Machine-learning estimates, not calculations

hexagonal CSi (#186), interstitial As diffusion, 4H, +1 charge state | ML-estimated r²SCAN | migration barrier 1.98 eV
monoclinic HfO<sub>2</sub> (#14), interstitial Te diffusion, monoclinic, +2 charge state | estimated HSE06 | migration barrier 2.66 eV
rhombohedral Al<sub>2</sub>O<sub>3</sub> (#167), interstitial Hf diffusion, corundum, neutral | ML-predicted HSE06 | migration barrier 2.33 eV
orthorhombic F<sub>3</sub>Y (#62), interstitial Sn diffusion, orthorhombic, +4 charge state | surrogate HSE06 | migration barrier 2.16 eV
monoclinic O<sub>2</sub>Zr (#14), interstitial Re diffusion, monoclinic, +4 charge state | surrogate r²SCAN | migration barrier 2.58 eV
SeZn, interstitial S diffusion, -2 charge state | ML-predicted r²SCAN | migration barrier 1.22 eV
LaAlO3 (R-3c), As migration by the interstitial mechanism, rhombohedral, charge +3 | ML-predicted r²SCAN | migration barrier 1.9 eV
cubic In<sub>2</sub>O<sub>3</sub> (#206), vacancy-mediated Ta diffusion on the In sublattice, bixbyite, -1 charge state | ML-estimated r²SCAN | migration barrier 3.19 eV
GaN, interstitial Cr diffusion, +2 charge state | ML-predicted r²SCAN | migration barrier 1.36 eV